Properties predicted by machine learning for possibly hypothetical materials (not first-principles results).

With ML-r²SCAN with HSE06 band edges, we obtain for NbRh on c-BN(110) (remark: this method failed a lab check) a Schottky barrier Φn of 3.0 eV.

Calculations on the GaP0.3125As0.6875/Ga0.625In0.375P heterojunction (substrate: GaAs(001)) with ML-HSE06 + SOC (remark: this method failed a lab check) yield a CBO (In0.375Ga0.625P relative to GaAs0.6875P0.3125) of 0.1 eV.